Note: every value here is a machine-learned estimate of the named method's result; none was calculated or measured. Some random noise has been added.

The predicted incremental interstitial binding energy for an interstitial chromium atom added to a vacancy with one Bi on neighbouring lattice sites in silicon (remark: all defects neutral), using surrogate DFT-HSE06, is about 2.4 eV.
With surrogate DFT-HSE06, the binding energy E$_{b}$ (positive means attraction) for neutral defects for carbon substituting for calcium paired with a vacancy on the fluorine sublattice in fluorite calcium fluoride is 1.3 eV.
Our surrogate DFT-HSE06 estimate of the binding energy Eb (positive means attraction) for neutral defects for the molybdenum–vacancy complex (Mo_Al–V_As) in zinc-blende aluminum arsenide is about 1.1 eV.
The predicted minimum segregation energy (interface minus semiconductor interior, at the most favourable site) for an extra chromium atom between lattice sites at an interface site in the ZrAg/Si(001) stack (remark: an idealized interface), using surrogate DFT-r2SCAN, is -2.94 eV.
In this work, the binding energy (neutral defects, positive = bound) for a defect pair of a substitutional C impurity and a substitutional Cr impurity in α-Ge at the surrogate DFT-HSE06 level is 0.75 eV.
Property: pairing energy (energy cost of separating the pair) for neutral pair from neutral constituents; system: the complex formed by O-site Br and Ge-site Ni in quartz-type GeO2; surrogate DFT-HSE06 value: about 4.98 eV.
Q: What is the surrogate DFT-HSE06 complex binding energy for neutral pair from neutral constituents (isolated defects minus complex) for a vacancy of Si next to F on O's site in Si2N2O (Cmc21)? A: about 6.36 eV.
Surrogate DFT-HSE06 puts the binding energy (positive if they attract) (between neutral defects) for the S_O-P_Cu complex in cuprite (Cu2O) at 0.4 eV.
Our surrogate DFT-HSE06 estimate of the binding energy (positive if they attract) (between neutral defects) for a copper interstitial defect paired with a platinum interstitial defect in Si is 0.8 eV.
Modelling Ti5Si3(10-10) (Mn5Si3 structure) coated with V(110), with a sheet density of 5.3e14 hydrogen atoms per cm² at the boundary (remark: this method has passed no lab check, and failed one on pairs that react) with surrogate r2SCAN+rVV10, one finds that the work of separation (relaxed separated slabs minus the joined interface, per unit area, with the impurity on its preferred side) is 4.5 J/m2.
The surrogate r2SCAN+rVV10 functional places the work of separation (relaxed separated slabs minus the joined interface, per unit area, with the impurity on its preferred side) for the CuAu(101)/Ti-terminated TiB2(0001) (aluminium diboride structure) interface with 12.6 oxygen atoms per square nanometre (remark: this method has passed no lab check, and failed one on pairs that react) at about 1.0 J/m2.
Property: interface segregation energy; system: the Pt3Si/SiGe(001) interface with beryllium on the Si sublattice (remark: an idealized interface); surrogate DFT-r2SCAN value: about -1.07 eV.
In the case of the H_Sb-Ge_Ga associate in GaSb, the pair binding energy for neutral pair from neutral constituents (> 0 is attractive) from surrogate DFT-HSE06 is 1.4 eV.
